Estimates, from a fitted model

Property summary for Ca4ErY3O10: ML-estimated heat conductivity, 2.16 W m⁻¹ K⁻¹.